Surrogate-model predictions

{"formula": "hexagonal MoP(10-10) covered by tetragonal V5Si3(100)", "xc": "estimated r2SCAN+rVV10", "work of separation W_sep [J m⁻²]": 4.52}
{"formula": "R-3m PtCoO2(0001) on P42/mnm MoO2(101)", "xc": "estimated r2SCAN+rVV10", "work of separation W_sep [J m⁻²]": 3.99}
{"formula": "Zr(0001) in contact with B-terminated HfB2(0001)", "xc": "estimated r2SCAN+rVV10", "remark": "this method has passed no lab check, and failed one on pairs that react", "work of separation W_sep [J m⁻²]": 7.8}
{"formula": "tetragonal CuPN2(110) covered by tetragonal Cr5B3(112)", "xc": "estimated r2SCAN+rVV10", "remark": "this method failed a lab check: work of separation", "work of separation W_sep [J m⁻²]": 3.96}
{"formula": "Fm-3m Ag(100) on I4/mmm SrGa4(112)", "xc": "estimated r2SCAN+rVV10", "work of separation W_sep [J m⁻²]": 1.6}
{"formula": "orthorhombic KAs(001) covered by tetragonal Zr2Si(001)", "xc": "estimated r2SCAN+rVV10", "remark": "this method failed a lab check: work of separation", "work of separation W_sep [J m⁻²]": 2.16}
{"formula": "Ca(111) in contact with Y-terminated YB2(0001)", "xc": "estimated r2SCAN+rVV10", "remark": "this method has passed no lab check, and failed one on pairs that react", "work of separation W_sep [J m⁻²]": 1.34}
{"formula": "monoclinic AlWO4(20-1) covered by cubic NiMnSb(110)", "xc": "estimated r2SCAN+rVV10", "remark": "this method failed a lab check: work of separation", "work of separation W_sep [J m⁻²]": 1.22}
{"formula": "rhombohedral Zr3O(0001) covered by cubic YSe(100)", "xc": "estimated r2SCAN+rVV10", "work of separation W_sep [J m⁻²]": 1.9}
{"formula": "cubic Pt(110) covered by cubic Co2FeAl(110)", "xc": "estimated r2SCAN+rVV10", "work of separation W_sep [J m⁻²]": 4.89}
{"formula": "hexagonal Tc(10-10) covered by cubic VIr3(100)", "xc": "estimated r2SCAN+rVV10", "work of separation W_sep [J m⁻²]": 6.2}
{"formula": "Cr(110) on TaSi2(11−21) (C40 structure)", "xc": "estimated r2SCAN+rVV10", "remark": "this method has passed no lab check, and failed one on pairs that react", "work of separation W_sep [J m⁻²]": 4.24}
{"formula": "cubic BaZrO3(110) covered by cubic Ge(100)", "xc": "estimated r2SCAN+rVV10", "work of separation W_sep [J m⁻²]": 1.2}
{"formula": "monoclinic V2Se9(110) covered by orthorhombic YSi(001)", "xc": "estimated r2SCAN+rVV10", "remark": "this method failed a lab check: work of separation", "work of separation W_sep [J m⁻²]": 1.94}
{"formula": "P63/mmc NiSb(10-11) on Fd-3m HfMo2(100)", "xc": "estimated r2SCAN+rVV10", "work of separation W_sep [J m⁻²]": 3.89}
{"formula": "trigonal PtTe2(0001) covered by cubic LaZn(110)", "xc": "estimated r2SCAN+rVV10", "work of separation W_sep [J m⁻²]": 1.4}
{"formula": "C2 BaTi2O5(10-1) on R-3m RbYS2(10-14)", "xc": "estimated r2SCAN+rVV10", "work of separation W_sep [J m⁻²]": 1.16}
{"formula": "rhombohedral Al4C3(0001) covered by cubic SrTl(111)", "xc": "estimated r2SCAN+rVV10", "remark": "this method failed a lab check: work of separation", "work of separation W_sep [J m⁻²]": 0.97}
{"formula": "monoclinic TiS3(001) covered by HfO2(010) (Pbca)", "xc": "estimated r2SCAN+rVV10", "work of separation W_sep [J m⁻²]": 0.32}
{"formula": "rhombohedral GaF3(01-12) covered by tetragonal ZrS(001)", "xc": "estimated r2SCAN+rVV10", "remark": "this method failed a lab check: work of separation", "work of separation W_sep [J m⁻²]": 0.98}
{"formula": "P-3m1 CaMg2As2(0001) on I4/mmm Cs2HgO2(101)", "xc": "estimated r2SCAN+rVV10", "work of separation W_sep [J m⁻²]": 0.8}
{"formula": "cubic PbTe(110) covered by cubic ZrW2(111)", "xc": "estimated r2SCAN+rVV10", "remark": "this method failed a lab check: work of separation", "work of separation W_sep [J m⁻²]": 2.19}
{"formula": "cubic NbIr3(111) covered by hexagonal Pd2Ge(11-21)", "xc": "estimated r2SCAN+rVV10", "work of separation W_sep [J m⁻²]": 3.79}
{"formula": "cubic HfO2(111) covered by orthorhombic Sr3As4(010)", "xc": "estimated r2SCAN+rVV10", "work of separation W_sep [J m⁻²]": 0.7}